Machine-learning estimates for known or invented materials:

[ML-r²SCAN] tetragonal GdO₆Rb₃Sc₂ (I4̄2d, tetragonal): VB1–VB2 splitting = 0.012 eV
[ML-r²SCAN] tetragonal InNdO₈V₂ (I4̄, tetragonal): frequency of the uppermost LO branch as q → 0 = 913 cm^-1
[ML-r²SCAN] monoclinic AsBa₂Mg₂OP (Cm, monoclinic): energy separation to the next conduction band = 0.88 eV
[ML-r²SCAN+U+rVV10] monoclinic Br₂Cr (C2/m, monoclinic), at 300 K: heat-capacity-weighted anharmonic linewidth-to-frequency ratio in percent = 2.61
[ML-r²SCAN] rhombohedral Ag₄BaIn₂Mg (R3̄m, rhombohedral): stiffness coefficient c13 = 31 GPa
[ML-r²SCAN+rVV10 with HSE06 band edges] Li₃TaO₄(001) [C2/c] with a BN(0001) [P6₃/mmc] overlayer: CBO (BN relative to Li₃TaO₄) = 0.16 eV
[ML-r²SCAN] orthorhombic Ca₄FeO₈Ru (Cmmm, orthorhombic): Js = 0.001 T
[ML-r²SCAN shifted to the HSE06 gap] tetragonal AuFO (P4₂/m, tetragonal): Δn at 589 nm = 0.232
[ML-r²SCAN] orthorhombic Ag₃AlSr₄ (Pmm2, orthorhombic): stiffness coefficient c13 = 22 GPa
[ML-r²SCAN] orthorhombic AgGdIrMg (Pmc2₁, orthorhombic): mean atomic volume = 20.3 Å³ per atom
[ML-r²SCAN] YCuO3 (R32), at 300 K: Wigner coherence term as a percentage of total κL = 15.2
[ML-r²SCAN+rVV10] tetragonal C₃I₂K₂O₅ (I4/mmm, tetragonal): stiffness coefficient c13 = 10 GPa